NaWO3 in Im-3, neutral O-site vacancy, in the oxygen-rich limit by ML-r²SCAN -> formation energy 6.07 eV
C9H11BO4 in P-1 by ML-HSE06+D3 -> estimated band gap 4.16 eV
Ba2Bi2Ru2Se3O10 in C2/m, Pb substitutional on Bi, in the growth environment that most promotes this defect by ML-r²SCAN with HSE06 band edges (remark: further charges may be stable) -> formation energy with Fermi level in mid gap -0.15 eV
La2O2S(01-11)/AlSb(110) stack, coincidence cell 2 by ML-r²SCAN+rVV10 (remark: this method failed a lab check) -> work of separation 0.75 J/m²
LaPdSn2 in Cmcm by ML-r²SCAN -> estimated band gap 0.00 eV
Ru(10-11)/1L Bi2Se3 junction by ML-r²SCAN+rVV10 -> unrelaxed work of separation 4.14 J/m²
HgAl2Ge2O6 in P-31m by ML-HSE06 (remark: without LO-TO splitting) -> highest zone-center phonon frequency 932 cm⁻¹
Ta0.52Ti0.32Nb0.16O2.34 glass by ML-r²SCAN+rVV10 (remark: a learned potential made the glass) -> Young's modulus 94 GPa
Na4RuSi in P4/nmm by ML-r²SCAN -> formation energy -0.11 eV per atom
Ti3NbV16Ni2 in Cmmm by ML-r²SCAN -> formation energy -0.04 eV per atom
SrSi2 (strontium disilicide) in Fd-3m, (1 1 1)-oriented surface by ML-r²SCAN -> adsorption energy of H by r2SCAN -0.60 eV
Rb24BaMg7I40 in I-4m2 by ML-HSEsol -> estimated band gap 4.30 eV
amorphous Co80Hf8Al12 by ML-r²SCAN (remark: a learned potential made the glass; the modulus is about 15% above a fully relaxed glass's) -> Young's modulus 151 GPa
LaPt2(100)/rhombohedral Al2O3(01-12) stack, coincidence cell 3 by ML-r²SCAN+rVV10 (remark: this method failed a lab check) -> work of separation 1.64 J/m²
Ba2HfO4 in I4/mmm, F substitutional on O by an ML model of the study of a defect (r²SCAN, against HSE06's band edges) (remark: further charges may be stable) -> defect's formation energy in mid-gap, under the growth that favours it -1.13 eV
In(101) on SnO2-ended BaSnO3(001) (cubic perovskite structure) by ML-r²SCAN+rVV10 with HSE06 band edges -> electron barrier -0.30 eV